Estimates, from a fitted model

ML-estimated melting temperature [K]
Mg1 O4 Rb6 | 973
Cu2 S6 Ta3 Te1 | 1408
O6 Pb3 W1 | 1209
Cs3LiSiO4 | 1075
I8 P2 Zn1 | 434
Be1 Sb1 | 1165
Ca7 Cl2 O12 | 1540
H3 K1 S2 | 402
Ti0.35Cr2.65 | 1886
Re6 S11 Sr2 | 1510
As1 F14 In1 K2 Y2 | 882
Br1 Cl1 | 219
Ag1 Eu1 S2 | 1452
Ag2 Br4 Eu1 | 751
O1 Sc1 | 2720
Ba1 Tl1 | 1107
Br9 Hg3 Tl1 | 528
TeCl2 | 481
Mg1 Te4 Yb2 | 1389
Ce2Rh7 | 1785
F5 Sb1 | 374
Bi3 Hf5 (P63/mcm) | 1887
Hf2 Ir1 | 2241
Ni2O5 | 1107
Co1 I3 (P63/m) | 554
Co0.33Fe2.67O4 | 1656
F1 Lu1 O1 | 2412
Ge2 Mg1 | 896
B6 O11 Sr2 | 1385
Cs1 F23 Ge3 Mg5 | 1010
Ta2AgInSe6 | 1263
Br6 Ce1 Cs2 | 921